Surrogate-model predictions

$\mathrm{Hf_{i}}$ migration in 4H-silicon carbide (doubly positive) was studied in estimated r2SCAN, where its migration barrier equals 2.34 eV.